compound & space group & case & method & result \\
\hline
(001) tetragonal Ba3PdRh3 surface & I4mm & - & ML-r²SCAN & E_ads(H) from r2SCAN -0.67 eV \\
lanthanum fluorosulfide (001)/NaInSe2 (10-14) interface, lattice match 2 & - & - & ML-r2SCAN+rVV10 with HSE06 band edges & valence-band edge of LaSF above that of NaInSe2 -0.90 eV \\
CaZn2 & Fd-3m & (210) surface & ML-r2SCAN+rVV10 & surface energy 1.06 J/m^2 \\
(01-12) rhombohedral Ta3Y3Ge6N10 surface & R3m & - & an ML model of the study of adsorption in HSE06 (starting from r2SCAN's structures) & DFT-HSE06 adsorption energy of atomic sulfur -1.68 eV \\